Estimated by a model fitted to DFT

| Crystal | Method | Remark | W_sep [J/m^2] |
|---|---|---|---|
| TmAu(110)/AgYTe2(001) | ML-estimated r2SCAN+rVV10 | this method failed a lab check: work of separation | 1.2 |
| Pt(001)–Al-ended Ti3AlC2(0001) interface | ML-estimated r2SCAN+rVV10 | this method has passed no lab check, and failed one on pairs that react | 5.58 |
| CuAu3(110)/ScAl3(100) | ML-estimated r2SCAN+rVV10 | - | 3.24 |
| YB2(10-11)/MoSe2(0001) | ML-estimated r2SCAN+rVV10 | this method failed a lab check: work of separation | 0.83 |
| Bi(0001)–HfSi(111) interface | ML-estimated r2SCAN+rVV10 | this method has passed no lab check, and failed one on pairs that react | 0.91 |
| InI(001)/HfS2(0001) | ML-estimated r2SCAN+rVV10 | - | 0.27 |
| Fm-3m PtSn2(111) on P63/m LaBr3(10-10) | ML-estimated r2SCAN+rVV10 | this method failed a lab check: work of separation | 0.35 |
| I41/amd YSi2(103) on Pnnm RuSb2(010) | ML-estimated r2SCAN+rVV10 | this method failed a lab check: work of separation | 1.42 |
| LaCu2(10-11)/Sr3Ti2O7(001) | ML-estimated r2SCAN+rVV10 | this method failed a lab check: work of separation | 1.23 |
| IrSi(011)/Ta2O5(100) | ML-estimated r2SCAN+rVV10 | this method failed a lab check: work of separation | 1.27 |
| Bi4Se3(0001)/hexagonal Si3N4(0001) | ML-estimated r2SCAN+rVV10 | this method failed a lab check: work of separation | 1.2 |
| W(110)–ε-TaN-structured TaN(10−11) interface | ML-estimated r2SCAN+rVV10 | this method has passed no lab check, and failed one on pairs that react | 4.29 |
| Hf5Te4(110)/FePt(001) | ML-estimated r2SCAN+rVV10 | - | 2.16 |
| Pt(100)/CuSe2(010) | ML-estimated r2SCAN+rVV10 | - | 2.18 |
| Ni(111)/Cu(100) | ML-estimated r2SCAN+rVV10 | - | 3.74 |
| NbAu2(10-10)/Nb5B6(010) | ML-estimated r2SCAN+rVV10 | - | 4.57 |